Compound  Space group  Functional  Static permittivity
Ra3In2O5F2  I4/mmm  ML-DFT (r2SCAN)  21.2
tetragonal MoO<sub>8</sub>TiY<sub>2</sub>  No. 82  ML-DFT (r2SCAN)  18.0
trigonal rubidium hexafluoroplumbate (Rb<sub>2</sub>PbF<sub>6</sub>)  No. 162  ML-PBE0  5.99
tetragonal AsCuMoN<sub>14</sub>  No. 82  ML-DFT (r2SCAN)  7.1
monoclinic C<sub>15</sub>H<sub>12</sub>Br<sub>2</sub>O  No. 9  ML-r²SCAN, with HSE06's ε∞  3.81
CaLu2O4  Fd-3m  ML-DFT (r2SCAN)  12.7
monoclinic F<sub>6</sub>NbY  No. 12  ML-r²SCAN and HSE06  5.53
tetragonal K<sub>6</sub>N<sub>2</sub>O<sub>8</sub>S<sub>2</sub>Si  No. 111  ML-DFT (r2SCAN)  6.6
orthorhombic O<sub>5</sub>TiY<sub>2</sub>  No. 63  ML-DFT (r2SCAN)  17.6
Er3CuGeS7  P63  ML-DFT (r2SCAN)  15.3
triclinic As<sub>6</sub>Cd<sub>3</sub>Ge  No. 2  ML-DFT (r2SCAN)  18.5
monoclinic Au<sub>2</sub>FeO<sub>6</sub>Sc  No. 15  ML-r²SCAN+U and HSE06  14.6
monoclinic AsCd<sub>2</sub>Ge<sub>2</sub>P<sub>3</sub>  No. 5  ML-r²SCANh  12.9
RaSr2Zn2Ni4O12  P3121  ML-DFT (r2SCAN)  13.7
orthorhombic Dy<sub>2</sub>S<sub>4</sub>Zn  No. 62  ML-DFT (r2SCAN)  13.2
rhombohedral KLa<sub>14</sub>O<sub>34</sub>Sb<sub>3</sub>Ta<sub>2</sub>  No. 167  ML-hybrid DFT (HSE06)  22.2
tetragonal CuF<sub>2</sub>Mg<sub>2</sub>O<sub>2</sub>  No. 139  ML-PBEsol+U  10.0
triclinic ClF<sub>5</sub>Sr  No. 2  ML-PBE0  6.42
SnIn2O4  C2/c  ML-r²SCAN and r²SCAN+rVV10  19.4
Na7Be2AuF14  Immm  ML-DFT (r2SCAN)  4.94
cubic Bi<sub>2</sub>Ni<sub>3</sub>Sb<sub>2</sub>Zr<sub>3</sub>  No. 220  ML-DFT (r2SCAN)  35.6
orthorhombic CdKPrTe<sub>3</sub>  No. 63  ML-r²SCAN and r²SCAN+rVV10  13.1
MgZnO2  P2/m  ML-r²SCAN+rVV10  9.9
orthorhombic O<sub>4</sub>SrTb<sub>2</sub>  No. 62  ML-r²SCAN+U and HSE06  19.8